Estimates from a network trained on simulations for possibly hypothetical materials (not calculations):

formula, space group, case, functional, remark, result
GaPt8, I4/mmm, "neutral Pt vacancy, Pt-rich", ML-r2SCAN meta-GGA, -, ΔEf 0.60 eV
Al15Ni3PtRh2, Pnna, -, ML-r2SCAN meta-GGA, -, plasma frequency 3.65 eV
SrGa2SnP4, I-4, -, ML-HSE06 hybrid DFT, -, estimated VBM–CBM gap 1.18 eV
fcc Cu(100)/tetragonal CdZnTe₂(001) [zincblende (100)], -, -, ML-r²SCAN+rVV10 with HSE06 band edges, this method failed a lab check, electron injection barrier 0.74 eV
a-ZrO₂-SnO₂ (molar ratio 52:48), -, -, ML-r2SCAN meta-GGA, a learned potential made the glass, static dielectric constant ε0 18.3
β-Al₀.₇₅In₀.₂₅GaO₃–β-Al₁.₂₅In₀.₂₅Ga₀.₅O₃ heterointerface on β-Al₁.₂₅In₀.₅Ga₀.₂₅O₃(010), -, -, an ML model of a dielectric-dependent hybrid + spin-orbit coupling, this method failed a lab check, conduction band offset of β-Al₁.₂₅In₀.₂₅Ga₀.₅O₃ with respect to β-Al₀.₇₅In₀.₂₅GaO₃ 0.23 eV
a-Se₅₇Ge₂₉Ga₁₄, -, -, ML-r2SCAN meta-GGA, a learned potential made the glass, static dielectric constant ε0 15.1
Ba₀.₅Sr₀.₅Zr₀.₂₅Sn₀.₇₅O₃–La₀.₅Bi₀.₅ScO₃ heterointerface on Sr₀.₅Pb₀.₅Hf₀.₇₅Ti₀.₂₅O₃(001), -, -, an ML model of a dielectric-dependent hybrid + spin-orbit coupling, this method failed a lab check, valence band offset of Ba₀.₅Sr₀.₅Zr₀.₂₅Sn₀.₇₅O₃ with respect to La₀.₅Bi₀.₅ScO₃ -1.46 eV
1L-BiOI on a WSi₂(110) electrode, -, -, ML-r²SCAN+rVV10 with HSE06 band edges, this method failed a lab check, electron injection barrier -0.58 eV
RbZnI₃, P1, -, ML-rev-vdW-DF2, -, formation enthalpy -0.93 eV/atom
Sc₃AcTe₂, R3̄m, -, ML-r2SCAN meta-GGA, -, room-temperature resistivity 71 μΩ cm
BaGa4O7, Pmn21, Sn on Ba's site, ML-DD-RSH-CAM, further charges may be stable, charge-state transition level (0/+) referenced to the VBM 2.88 eV
CdKGeAs₂, P1̄, "(010) surface plane, from the bulk band edges", ML-HSE06 hybrid DFT, -, E_vac − E_VBM 3.98 eV
amorphous Ga69Fe19Al12 oxide, -, -, ML-r2SCAN meta-GGA, a learned potential made the glass, estimated electronic gap counting tail states 3.03 eV
PdCl₂ (2L), -, -, ML-r²SCAN+rVV10, this method failed a lab check, work of separation 0.258 J m-2
Fe₂La₂Se₅, Cmc2₁, -, ML-r2SCAN meta-GGA, -, estimated VBM–CBM gap 0.42 eV
Os₈TcHf₇Lu, Pm3̄m, -, ML-r2SCAN meta-GGA, -, estimated VBM–CBM gap 0.00 eV
CoGa3 on diamond(001), -, -, ML-r²SCAN with HSE06 band edges, this method failed a lab check, electron injection barrier 4.56 eV
potassium aluminate, R3̄m, -, "ML-r²SCAN, without spin-orbit coupling, over all directions", -, electron effective mass 0.44 m₀
WMoMg₂Ba₄O₁₂, R3, -, ML-r2SCAN meta-GGA, -, static dielectric constant κ 24.0
calcium stannate, Pnma, H at the O position, ML-r²SCAN with HSE06 band edges, further charges may be stable, charge-state transition level (0/+) referenced to the VBM 4.04 eV
Ti₂Si₃Sn₃As₂Se₂, P1, -, ML-HSE06 hybrid DFT, -, estimated VBM–CBM gap 0.00 eV
Fe(110) on a PbF₂(111) substrate, -, -, ML-r²SCAN+rVV10 with HSE06 band edges, -, electron injection barrier 2.25 eV
1L-h-BN on a Pt(100) electrode, -, -, ML-r²SCAN+rVV10 with HSE06 band edges, this method failed a lab check, electron injection barrier 3.86 eV
Sn₅Ag₃P₆, I4̄3m, antisite P on the Sn sublattice, ML-HSE06 hybrid DFT, further charges may be stable, charge-state transition level (0/+) referenced to the VBM 0.66 eV
magnesium telluride, F4̄3m, (100) surface plane, ML-r²SCAN+rVV10, -, E_vac − E_VBM 6.03 eV
GaTiSr₃C₃N₈, F4̄3m, -, ML-r2SCAN meta-GGA, -, modulus of elasticity in shear 26.8 GPa
a-Ge₄₂Se₃₂Te₁₄Si₁₂, -, -, ML-r²SCAN+D3, a learned potential made the glass, formation energy E_f -0.06 eV/atom
In3SnBi7Rh, P2/c, -, ML-r2SCAN meta-GGA, -, room-temperature resistivity 85 μΩ cm
In₀.₅Ga₀.₅As₀.₉₃₇₅Sb₀.₀₆₂₅–InAlP (87.5% In) heterointerface on InP(001), -, -, ML-HSE06 + spin-orbit coupling, this method failed a lab check, conduction band offset of In₀.₈₇₅Al₀.₁₂₅P with respect to In₀.₅Ga₀.₅As₀.₉₃₇₅Sb₀.₀₆₂₅ 0.47 eV
Cd₂Si₃Se₇S, P1̄, -, ML-r2SCAN meta-GGA, -, estimated VBM–CBM gap 2.37 eV
Hg₀.₀₆₂₅Zn₀.₉₃₇₅Se₀.₅Te₀.₅–In₀.₀₆₂₅Ga₀.₉₃₇₅As₀.₈₇₅Sb₀.₁₂₅ heterointerface on In₀.₃₆Ga₀.₆₄As(001), -, -, ML-HSE06 + spin-orbit coupling, this method failed a lab check, conduction band offset of In₀.₀₆₂₅Ga₀.₉₃₇₅As₀.₈₇₅Sb₀.₁₂₅ with respect to Hg₀.₀₆₂₅Zn₀.₉₃₇₅Se₀.₅Te₀.₅ -0.55 eV